Estimated by a model fitted to DFT

Zr₅Te₄(110) on a Ba₃GeO(010) substrate was studied in surrogate r2SCAN+rVV10 (remark: this method failed a lab check: work of separation), where its work of separation equals 1.12 J/m².
MgB₂(10-11) on a Si₃Ge(112) [diamond structure (110)] substrate was studied in surrogate r2SCAN+rVV10 (remark: this method failed a lab check: work of separation), where its work of separation equals 2.18 J/m².
Ti₅Al₂C₃(0001) on a Mo₂C(010) substrate was studied in surrogate r2SCAN+rVV10, where its work of separation equals 4.68 J/m².
Within surrogate r2SCAN+rVV10, Cu₂SnTe₃(010) on a TmMg(110) substrate is found to have a work of separation of 1.93 J/m².